Crystal & Space group & Functional & Remark & Highest phonon wavenumber at q = 0 (without LO–TO splitting) [cm⁻¹] \\
\hline
AgNbO4 & C2 & ML-DFT (r2SCAN) & without LO-TO splitting & 825 \\
CrCuO₅Ti & Pnnm & ML-hybrid DFT (HSE06) & without LO-TO splitting & 808 \\
Sr2La2Ni2IrO10 & P1 & ML-r2SCAN+U & without LO-TO splitting & 707 \\
AuCuLa & P-6m2 & ML-DFT (r2SCAN) & without LO-TO splitting & 157 \\
EuFLiSb & P4/nmm & ML-DFT (r2SCAN) & without LO-TO splitting & 345 \\
AgAl₉As₃La₅Se₁₇ & P2₁ & ML-r2SCAN+rVV10 & without LO-TO splitting & 426 \\
FeHfTe & P2₁/c & ML-DFT (r2SCAN) & without LO-TO splitting & 267 \\
Co₉F₂₁NaO₃W & P4mm & ML-PBEsol+U & without LO-TO splitting & 734 \\